Estimates for ideal, clean interfaces

## Fd-3m ZrMo2(111) on Fd-3m LuIr2(111)
surrogate r²SCAN+rVV10 results
work of separation: 6.17 J/m²